# Machine-learning estimates (not calculations)

With ML-r2SCAN+rVV10, we obtain for tetragonal TlInSe2(110)/cubic Si(111), lattice match 2 (remark: this method failed a lab check) a work per unit area to separate the interface into two free surfaces of 0.95 J m-2.
Calculations on Fd-3m YRh2(110) on F-43m GaSb(110), fit 2 with ML-r2SCAN+rVV10 (remark: this method failed a lab check) yield a work per unit area to separate the interface into two free surfaces of 2.54 J m-2.
Calculations on cubic LaRu2(111)/monoclinic HfO2(10-1), lattice match 2 with ML-r2SCAN+rVV10 (remark: this method failed a lab check) yield a work per unit area to separate the interface into two free surfaces of 1.87 J m-2.
Calculations on trigonal PtSe2(0001)/cubic ZrN(100) with ML-r2SCAN+rVV10 (remark: this method failed a lab check) yield a work per unit area to separate the interface into two free surfaces of 1.42 J m-2.
Calculations on rhombohedral RbSmS2(0001)/hexagonal BeO(10-10) with ML-r2SCAN+rVV10 (remark: this method failed a lab check) yield a work per unit area to separate the interface into two free surfaces of 0.15 J m-2.
Calculations on tetragonal NdOBr(001)/tetragonal WSi2(001) with ML-r2SCAN+rVV10 (remark: this method failed a lab check) yield a work per unit area to separate the interface into two free surfaces of 0.34 J m-2.
Calculations on Fm-3m Pb(111) on Cmcm Sr2Ta2O7(010) with ML-r2SCAN+rVV10 (remark: this method failed a lab check) yield a work per unit area to separate the interface into two free surfaces of 0.47 J m-2.
With ML-r2SCAN+rVV10, we obtain for MAX-phase Ti2GaN(0001)/hexagonal VP(10-10) (remark: this method failed a lab check) a work per unit area to separate the interface into two free surfaces of 4.17 J m-2.
Calculations on hexagonal perovskite Ba5Nb4O15(0001)/orthorhombic Rb2P3(001) with ML-r2SCAN+rVV10 (remark: this method failed a lab check) yield a work per unit area to separate the interface into two free surfaces of 0.59 J m-2.
With ML-r2SCAN+rVV10, we obtain for Pnma PtSi(011) on Fd-3m Ti2C(111) (remark: this method failed a lab check) a work per unit area to separate the interface into two free surfaces of 4.23 J m-2.
With ML-r2SCAN+rVV10, we obtain for cubic Ni3Ge(100)/tetragonal PdHg(110) (remark: this method failed a lab check) a work per unit area to separate the interface into two free surfaces of 3.16 J m-2.
Calculations on F-43m ZnSe(111)A on R-3m Ba3V2O8(0001) with ML-r2SCAN+rVV10 (remark: this method failed a lab check) yield a work per unit area to separate the interface into two free surfaces of 0.74 J m-2.